Estimated by a model fitted to DFT

At the ML-estimated HSE06 level, As substituting for Hf in the first coordination shell of Y on the Hf sublattice in monoclinic HfO2 (remark: shallow levels aren't counted) shows a transition level above valence band (-2/-4) of 5.07 eV. According to surrogate HSE06, C substituting for N in the first coordination shell of a single As atom replacing B in bulk hexagonal BN (remark: shallow levels aren't counted) has a transition level above valence band (+1/0) of 3.46 eV. At the ML-estimated HSE06 level, Cu on the Ga sublattice paired with an extra Li atom between lattice sites at nearest-neighbour distance in β-Ga2O3 (C2/m) (remark: shallow levels aren't counted) shows a transition level above valence band (+2/+1) of 0.23 eV. At the estimated HSE06 level, the nearest-neighbour pair of a single K interstitial and a vacancy left by a missing P atom in zinc-blende InP (remark: shallow levels aren't counted) shows a thermodynamic +2/0 level above the valence band of 0.79 eV. According to ML-estimated DFT-HSE06, an interstitial vanadium atom adjacent to B at the Zr position in baddeleyite (O₂Zr) (remark: shallow levels aren't counted) has a charge-state transition level (0/-1) referenced to the VBM of 4.22 eV. According to estimated HSE06, the C_Ga-W_Ga pair in wurtzite GaN (remark: shallow levels aren't counted) has a +3/+2 charge-state transition energy above the VBM of 1.51 eV. At the estimated HSE06 level, Ag occupying one Si site directly beside substitutional Ti on the Si site in silicon (remark: shallow levels aren't counted) shows a +1/0 thermodynamic level (from VBM) of 0.18 eV. According to estimated HSE06, the 1NN complex of one Y atom in place of a host Hf atom with substitutional Re on the Hf site in Hf0.5Zr0.5O2 in hafnia's polar orthorhombic form, with Hf and Zr in alternate (001) planes (remark: shallow levels aren't counted) has a -1/-2 level relative to the VBM of 4.72 eV. According to ML-predicted HSE06, the Mo-on-Zn substitution in the first coordination shell of In on the Zn sublattice in wurtzite ZnO (remark: shallow levels aren't counted) has a thermodynamic charge transition level (+3/+2) from the valence band of 1.42 eV. According to ML-predicted HSE06, the F_O-Ga_Zr complex in ZrSiO4 (I41/amd) (remark: shallow levels aren't counted) has a +1/0 thermodynamic level (from VBM) of 0.32 eV. According to ML-predicted HSE06, a complex of Be at a site normally held by Al and the Ca-on-Al substitution at nearest-neighbour separation in corundum (Al2O3) (remark: shallow levels aren't counted) has an energy of the -1/-2 transition above the valence band top of 2.12 eV. At the ML-HSE06 level, the first-neighbour pair formed by O at a site normally held by S and an extra N atom between lattice sites in bulk 2H-WS2 (remark: shallow levels aren't counted) shows a (+1/0) level measured from the valence band maximum of 0.54 eV. At the ML-HSE06 level, a nearest-neighbor pair of Ga on the C site and Be on the Si site in 4H-SiC (P63mc) (remark: shallow levels aren't counted) shows a thermodynamic charge transition level (+1/0) from the valence band of 0.73 eV. According to surrogate HSE06, the C_Si-I_O pair in alpha-quartz SiO2 (remark: shallow levels aren't counted) has a transition level above valence band (+3/+2) of 0.11 eV. At the ML-HSE06 level, a missing oxygen atom beside zinc substituting for yttrium in bixbyite Y2O3 (remark: shallow levels aren't counted) shows a +1/0 level, VBM-referenced of 3.68 eV. According to surrogate HSE06, the nearest-neighbour configuration of Nb on the Ti sublattice and Ba on the Ti sublattice in anatase TiO2 (remark: shallow levels aren't counted) has a transition level above valence band (+3/+2) of 0.64 eV. At the estimated HSE06 level, the La_Sn substitutional defect and one Nb atom in place of a host Sn atom on neighbouring sites in litharge-type SnO (remark: shallow levels aren't counted) shows a +2/0 level, VBM-referenced of 0.15 eV. At the ML-predicted HSE06 level, a complex of Na occupying one Mo site and one Mn atom in an interstitial position at nearest-neighbour separation in bulk 2H-MoS2 (remark: shallow levels aren't counted) shows a transition level above valence band (0/-1) of 0.63 eV. At the ML-HSE06 level, As at a C site next to substitutional Mn on the C sublattice in cubic diamond (C) (remark: shallow levels aren't counted) shows a +1/0 level relative to the VBM of 2.66 eV. At the ML-estimated HSE06 level, the nearest-neighbour configuration of an interstitial Mn atom and Al on the Ti sublattice in antiferrodistortive SrTiO3 (remark: shallow levels aren't counted) shows a +3/+2 ionization level above the VBM of 1.26 eV. According to ML-predicted HSE06, O on As's site next to Ta on Ga's site in zinc-blende GaAs (F-43m) (remark: shallow levels aren't counted) has a thermodynamic +1/0 level above the valence band of 0.99 eV. According to estimated HSE06, interstitial H next to interstitial vanadium (V, which isn't a vacancy) in diamond-cubic Ge (Fd-3m) (remark: shallow levels aren't counted) has a (+/0) level relative to the valence band maximum of 0.43 eV. According to estimated HSE06, substitutional Ge on the Ca site immediately neighbouring the Cl-on-F substitution in fluorite CaF2 (remark: shallow levels aren't counted) has a -2/-3 level relative to the VBM of 9.35 eV. According to estimated HSE06, a nearest-neighbor pair of substitutional P on the Si sublattice and F in place of one O atom in zircon-type HfSiO4 (remark: shallow levels aren't counted) has a E(0/-2) − E_VBM of 6.06 eV.